Surrogate-model predictions

Within surrogate HSE06 hybrid DFT, Vac_Al-mediated Na_Al diffusion in aluminum oxide Al2O3 [C2/m] (θ-phase, 5- charge state) is found to have a migration barrier of 2.65 eV.

C on Ge's site next to In on Ge's site in alpha-quartz GeO2 [P3121] was studied in ML-predicted HSE06 hybrid DFT (remark: shallow levels aren't counted), where its (0/1-) level's depth below the conduction band minimum equals 3.71 eV.

Vac_Si-mediated Re_Si diffusion in SiC [F-43m] (3C, 2+ charge state) was studied in ML-estimated HSE06 hybrid DFT, where its migration barrier equals 5.91 eV.

The F–O complex (F_i–O_i) in beta-Ga2O3 [C2/m] was studied in ML-predicted HSE06 hybrid DFT (remark: shallow levels aren't counted), where its (2+/1+) level relative to the valence band maximum equals 0.2 eV.

Within estimated HSE06 hybrid DFT, S replacing O paired with vanadium at an interstitial site in baddeleyite-type HfO2 is found to have an E_bind (S_O⁰ + vanadium_i¹⁺ ⇌ (S_O–vanadium_i)¹⁺, positive if bound) of 0.52 eV.

The B–C complex (B_Si–C_i) in alpha-quartz SiO2 [P3_221] was studied in estimated HSE06 hybrid DFT (remark: shallow levels aren't counted), where its (1+/0) level's depth below the conduction band minimum equals 3.74 eV.

Within ML-estimated HSE06 hybrid DFT, the Mg–K complex (Mg_Al–K_i) in aluminum nitride AlN is found to have an E_bind (Mg_Al¹⁻ + K_i¹⁺ ⇌ (Mg_Al–K_i)⁰, positive if bound) of 0.8 eV.

The As–Ni complex (As_N–Ni_Ga) in gallium nitride GaN was studied in ML-predicted HSE06 hybrid DFT (remark: shallow levels aren't counted), where its (0/1-) level relative to the valence band maximum equals 1.53 eV.

The W–Na complex (W_Si–Na_i) in Si was studied in ML-HSE06 hybrid DFT (remark: shallow levels aren't counted), where its (1+/0) level's depth below the conduction band minimum equals 0.09 eV.

Within ML-estimated HSE06 hybrid DFT, As_i diffusion in yttrium oxide Y2O3 [Ia-3] (bixbyite, 5+ charge state) is found to have a migration barrier of 2.22 eV.

A N vacancy defect paired with vanadium at an interstitial site in cubic BN was studied in ML-predicted HSE06 hybrid DFT, where its E_bind (Vac_N¹⁻ + vanadium_i¹⁻ ⇌ (Vac_N–vanadium_i)²⁻, positive if bound) equals 4.59 eV.

Within surrogate HSE06 hybrid DFT, the Mg–Y complex (Mg_Zr–Y_Zr) in monoclinic ZrO2 [P2_1/c] is found to have an E_bind (Mg_Zr¹⁺ + Y_Zr⁰ ⇌ (Mg_Zr–Y_Zr)¹⁺, positive if bound) of 0.9 eV.